ML estimates for materials that may not exist

When YMgZn4 [P6/mmm] is calculated with ML-DFT (r2SCAN), the CIELAB lightness L* is 75.
When a (100)-oriented S8H10K2N2Zn surface [C2/c] is calculated with ML-r2SCAN+rVV10, the occupied surface-state energy relative to the VBM is 0.21 eV.
When MgBe6Zn2Se9 [P-1] is calculated with ML-r2SCAN+rVV10 shifted to the HSE06 gap, the Δn(λ → ∞) is 0.019.
When Ca3PtSi2 [Cmmm] is calculated with ML-DFT (r2SCAN), the negative of the ratio of the real to the imaginary part of the permittivity at 633 nm is 0.3.